# Predictions of a model fitted to DFT for materials that may not exist (not calculations)

crystal & functional & remark & conduction band offset of the second layer with respect to the first layer [eV] \\
\hline
Y0.5Bi0.5LuO3/LaSc0.5Lu0.5O3 on PbSnO3(001) & an ML model of a dielectric-dependent hybrid+SOC & this method failed a lab check & 1.38 \\